Estimates, from a fitted model

compound | ML-estimated conductivity effective mass of electrons [m0]
Zr0.324P0.486Te2 is 0.343
CsHgSb is 0.084
AgAl<sub>5</sub>S<sub>8</sub> is 0.54
Zn<sub>0.52</sub>Cr<sub>2</sub>Hg<sub>0.48</sub>Se<sub>4</sub> is 0.190
Ag<sub>0.9</sub>Cu<sub>0.1</sub>Br is 0.280
Zn<sub>2</sub>Ge is 0.140
C<sub>0.1</sub>Ag<sub>0.9</sub>I is 0.297
K<sub>3</sub>Ba<sub>3</sub>InAs<sub>4</sub> is 0.233